1. HfZrGa (space group P63/mmc): ML-r²SCAN estimated band gap 0.00 eV
2. interface of PbTiO3 with CaHf0.25Ti0.75O3, strained to NaSbO3 (001): an ML model of a dielectric-dependent hybrid + spin-orbit coupling (remark: this method failed a lab check) hole barrier from the first layer into the second 1.42 eV
3. Hf5Mg12Si2As8 (space group P-3m1), (10-13) surface: ML-r²SCAN work function 3.64 eV
4. chalcopyrite MgGeP2(001)/cubic Na2S(111) interface, fit 2: ML-r²SCAN+rVV10 with HSE06 band edges valence offset (film less substrate) 1.20 eV
5. TlAlSe2 (space group I-42d), at T = 300 K: ML-r²SCAN isotopically pure lattice thermal conductivity 0.54 W/(m K)
6. a-Ba0.69Sr0.31O0.83N0.113: ML-r²SCAN (remark: a learned potential made the glass) static dielectric constant 18.3
7. GdRuO3 (space group Cmcm): ML-r²SCAN+rVV10 shear modulus 88 GPa
8. TaGaSO5F2 (space group P21/c): ML-r²SCAN electronic permittivity 3.07
9. CaLaMnTaO6 (space group Pm): ML-r²SCAN+U and HSE06 electronic permittivity 4.24
10. R-3m BaSiF6(11-20) on P42/mnm SnO2(101): ML-r²SCAN+rVV10 (remark: this method failed a lab check) work of separation 0.73 J/m²
11. (111)-oriented Ca6In2O surface (space group C2/m): an ML model of the study of adsorption in HSE06+D4 (starting from r²SCAN's structures) adsorption energy of F by HSE06+D4 -3.12 eV
12. Hf20Ti9Zn8Bi3 (space group Cm): ML-r²SCAN estimated band gap 0.00 eV
13. PuGa2CoClO5 (space group P-1), at T = 300 K: ML-r²SCAN+U isotopically pure lattice thermal conductivity 5.2 W/(m K)
14. (01-12)-oriented Zr2TaNi3 surface (space group R-3m): ML-r²SCAN surface energy 2.26 J/m²
15. O3In2B4 (space group P-6m2): ML-r²SCAN shear modulus 38.8 GPa
16. PrZr2ScAs4 (space group P321): ML-r²SCAN energy of formation -1.46 eV per atom
17. orthorhombic GeF2(100)/cubic GaAs(110) interface, fit 2: ML-r²SCAN+rVV10 with HSE06 band edges valence offset (film less substrate) -2.23 eV
18. Pt8Ga2Sb (space group C2/m): ML-r²SCAN estimated band gap 0.00 eV
19. (114)-oriented Ba2NiZn2 surface (space group Immm): ML-r²SCAN work function 2.38 eV
20. monolayer PtTe2 supported on In(101): ML-r²SCAN+rVV10 with HSE06 band edges (remark: this method failed a lab check) electron barrier 0.60 eV
21. 4H-SiC with an a-Pr2O3 overlayer: ML-r²SCAN with hybrid band edges (remark: a learned potential made the glass; this method failed a lab check; 4f levels left out) electron barrier -0.29 eV
22. CdTe2O5 (space group P21212): ML-r²SCAN mean linear thermal expansion at 300 K 11.6 ppm/K
23. fcc Pt(110) on rhombohedral SrCN2(01-12): ML-r²SCAN+rVV10 (remark: this method failed a lab check) work of separation 1.47 J/m²
24. P42/mnm CoF2(100) on P-4m2 Ga2AsP(100) [zincblende (110)], fit 2: ML-r²SCAN+rVV10 with HSE06 band edges valence offset (film less substrate) -2.30 eV
25. a-(Y2O3)0.852(SiO2)0.148: ML-r²SCAN+rVV10 (remark: a learned potential made the glass) Young's modulus 110 GPa
26. Cs5RbZnHg4F18 (space group P21/m): ML-HSE06 estimated band gap 0.05 eV
27. (110)-oriented ordered Hf0.5Ti0.5V surface (space group P4/mmm): ML-r²SCAN work function 4.21 eV
28. Ca2PbTiO6 (space group R3): ML-HSE06 estimated band gap 3.42 eV
29. Y2MgPbO6 (space group P21/c): ML-r²SCAN shear modulus 69 GPa
30. SrAg6Si2 (space group P4/mmm): ML-r²SCAN shear modulus 32.9 GPa
31. a-(BaO)0.925(Bi2O3)0.075: ML-r²SCAN+rVV10 (remark: a learned potential made the glass) formation energy -2.54 eV/atom
32. amorphous Sb52Ge48: ML-r²SCAN with HSE06's shift (remark: a learned potential made the glass; this method failed a lab check) estimated Tauc gap 0.27 eV